ML estimates for known or invented materials

Calculations on a film of RuO2 on BP(001) with ML-DFT (r2SCAN) yield an interfacial energy γ of -1.98 J/m^2.
With ML-DFT (r2SCAN), we obtain for a film of OsO2 on GaN(10-10) an interfacial energy γ of 0.21 J/m^2.
Calculations on a film of GdSi2 on InGaP2(110) with ML-DFT (r2SCAN) yield an interfacial energy γ of -0.38 J/m^2.
Calculations on a film of ScB12 on Si(111) with ML-DFT (r2SCAN) yield an interfacial energy γ of 1.32 J/m^2.